Values estimated by a neural network.

When La5Si2Sb2 [#64] is calculated with ML-r²SCAN+rVV10, the electronic density of states at the Fermi level N(E_F) is 0.77 per eV per atom. We ran ML-r²SCAN on Er2MgIr3 [#123] and found that its v_m is 2.37 km s⁻¹.